ML-DD-RSH-CAM gives Li on Ca's site in Ca2Bi2Se5 [P-3m1] (remark: further charges may be stable) an acceptor ionization energy (-1/0) of 0.00 eV.
ML-DFT-r2SCAN predicts that a-Sn-Lu (18 at.% Lu, balance Sn) (remark: a learned potential made the glass) has a mass density of 7.43 g cm⁻³.
ML-DFT-r2SCAN predicts that YLaGe3 [P-3c1] has a K0 of 74 GPa.
ML-r²SCAN+rVV10 predicts that amorphous Al67La25Si8 oxynitride with 19% N (remark: a learned potential made the glass) has a mass density of 4.13 g cm⁻³.
ML-r²SCAN+rVV10 with HSE06 band edges gives an In atom occupying a Cd lattice site (In_Cd) in Cu2CdGeTe2Se2 [C2] (in the growth that favours it most) (remark: further charges may be stable) a formation energy with the Fermi level at midgap of 0.35 eV.
ML-r²SCAN+rVV10 predicts that non-crystalline Se-Zr-La (22 at.% Zr and 20 at.% La, balance Se) (remark: a learned potential made the glass) has a Young modulus of 55 GPa.
ML-DFT-HSE06 gives SrNi3Ge2 [P63/mmc] a predicted band gap of 0.00 eV.
ML-DFT-HSE06 predicts that TiTa2Te4 [C2/m] has a predicted band gap of 0.00 eV.
ML-GW (G₀W₀@r²SCAN) predicts that Sc3AsSe6 [P63/mcm] has a predicted band gap of 1.66 eV.
ML-r²SCAN+rVV10 gives CuPd(110) bonded to BeO(11−20) (remark: this method failed a lab check) an interfacial cleavage energy of 0.85 J/m².
ML-DFT-HSE06 gives BaErGaBr3Cl2 [P-1] (remark: 4f levels left out) a predicted band gap of 3.01 eV.
ML-r²SCAN with HSE06's shift predicts that non-crystalline lutetium titanium oxide (Lu0.7Ti0.3O1.65) (remark: a learned potential made the glass; this method failed a lab check) has a predicted optical band gap (Tauc) of 4.43 eV.